According to ML-HSE06, AlMnF5 (No. 63) has a formation enthalpy of -3.4 eV/atom.